Values estimated by a neural network for possibly hypothetical materials (not first-principles results).

[ML-r²SCAN] orthorhombic La2ZnPd2 in Amm2: minimum plasma frequency = 3.0 eV
[ML-r²SCAN] orthorhombic Gd6CrGaCo2MoC in Pmma: minimum plasma frequency = 1.4 eV
[ML-r²SCAN] Zn4InGa in P21212: minimum plasma frequency = 7.0 eV
[ML-r²SCAN] orthorhombic ScRuY2 in Cmcm: minimum plasma frequency = 2.0 eV
[ML-r²SCAN] Sr2Fe in P21/m: minimum plasma frequency = 1.3 eV
[ML-r²SCAN] orthorhombic K2PdPtSn4 in Amm2: minimum plasma frequency = 3.1 eV
[ML-r²SCAN] tetragonal LaSi2In7 in I4/mmm: minimum plasma frequency = 4.8 eV
[ML-r²SCAN] tetragonal Ca3AgSn10Rh in I-42m: minimum plasma frequency = 2.6 eV